Surrogate-model predictions

Calculations on substitutional P on the N site with the Ge-on-Si substitution as its nearest neighbour in β-Si3N4 [P63/m] with estimated HSE06 yield a binding energy (positive if they attract) (Ge_Si(0) + P_N(+2) → Ge_Si–P_N(+2)) of 0.79 eV.
With estimated HSE06, we obtain for the Be_Al-Sr_Al pair in wurtzite AlN [P63mc] a binding energy (Fermi level at the conduction band's bottom) of -0.2 eV.
With ML-estimated HSE06, we obtain for iron on the gallium site paired with nitrogen substituting for phosphorus in zinc-blende GaP a binding energy for E_F pinned at the valence band's top of 0.21 eV.
With ML-predicted HSE06, we obtain for Fe on B's site next to interstitial Be in BN [F-43m] a binding energy (positive if they attract) (between neutral defects) of 2.57 eV.
Calculations on Nb on the La site paired with a V_O vacancy in rhombohedral LaAlO3 with ML-predicted HSE06 yield a Fermi-level-dependent binding energy at mid-gap of 0 eV.
Calculations on O-site Te with an adjacent O vacancy, q = +1 in MgO (rock-salt) with surrogate r2SCAN yield a migration barrier of 4.26 eV.
With ML-estimated HSE06, we obtain for the Sb_In substitutional defect in the first coordination shell of a single Sn atom replacing In in InGaZnO4 [P2/m] (an ordered alloy) a binding energy (attraction positive) for Sb_In(+2) + Sn_In(+1) → Sb_In–Sn_In(+3) of -0.68 eV.
Calculations on the As_Si-O_Si complex in 4H-SiC with ML-HSE06 (remark: shallow levels aren't counted) yield a transition level above valence band (0/-1) of 2.54 eV.
Calculations on C on O's site next to interstitial Cu in ceria (CeO2) [Fm-3m] with surrogate HSE06 yield an energy lowering upon pairing, C_O(-2) + Cu_i(+1) → C_O–Cu_i(-1) of 1.44 eV.
Calculations on the interstitial W atom with charge +2 in tetragonal ZrO2 with surrogate r2SCAN yield a hopping barrier for long-range diffusion of 2.22 eV.
Calculations on Sr_Ag + V_Ag complex in Ag [Fm-3m] (fcc) with ML-r2SCAN yield a rate-limiting migration barrier of 0.94 eV.
Calculations on the Hf_Ga-Te_O complex in β-Ga2O3 with ML-predicted HSE06 (remark: shallow levels aren't counted) yield a transition level for +3/+1 relative to the VBM of 1.31 eV.
Calculations on the 1NN complex of the N_O substitutional defect with the Li-on-In substitution in bixbyite In2O3 with ML-estimated HSE06 (remark: shallow levels aren't counted) yield a transition level above valence band (+4/+3) of 0.74 eV.
With ML-HSE06, we obtain for Sn at a Ga site beside an Al atom occupying a Ga site in zinc-blende GaAs [F-43m] a binding energy of the +1 complex of -0.01 eV.
With estimated HSE06, we obtain for a Fe atom occupying an Al site next to Ga replacing an O atom in alpha-Al2O3 [R-3c] (remark: shallow levels aren't counted) a location of ε(+2/+1) above the valence band edge of 3.07 eV.
With ML-estimated HSE06, we obtain for C at a site normally held by P and Sc on the In sublattice side by side in zinc-blende InP a binding energy of the 0 complex of 0 eV.
Calculations on Ge on Al's site next to Ta on Al's site in cubic AlAs with surrogate HSE06 (remark: shallow levels aren't counted) yield a transition level above valence band (+3/+2) of 0.57 eV.
With ML-HSE06, we obtain for the B_Hf–V_Hf complex with charge -5 in HfO2 [Pca21] (polar orthorhombic) a rate-limiting migration barrier of 1.89 eV.
With estimated HSE06, we obtain for a nearest-neighbor pair of an extra, interstitial Co atom and Re replacing a Mo atom in bulk 2H-MoS2 (remark: shallow levels aren't counted) a thermodynamic charge transition level (+1/0) from the valence band of 0.92 eV.
Calculations on a nearest-neighbor pair of C on the As site and substitutional Br on the As sublattice in zinc-blende BAs with ML-estimated HSE06 (remark: shallow levels aren't counted) yield a transition level for +1/0 relative to the VBM of 1.14 eV.
Calculations on the Co_i-O_i complex in HfZrO4 [Pc] (an ordered alloy) with estimated HSE06 (remark: shallow levels aren't counted) yield a +4/+3 transition level relative to the CBM (downward) of 4.85 eV.
With surrogate HSE06, we obtain for a nearest-neighbor pair of an In atom occupying a Sr site and C on the Sr site in antiferrodistortive SrTiO3 (remark: shallow levels aren't counted) a transition level above valence band (+3/+1) of 2.29 eV.
Calculations on the first-neighbour pair formed by Na occupying one Sn site and the C_O substitutional defect in rutile SnO2 with ML-estimated HSE06 yield a binding energy in the neutral charge state of 7.57 eV.
Calculations on a complex of Mg substituting for Si and a C interstitial in zinc-blende SiGe (an ordered alloy) with ML-HSE06 yield a binding energy (positive if they attract) (Mg_Si(0) + C_i(+1) → Mg_Si–C_i(+1)) of 1.18 eV.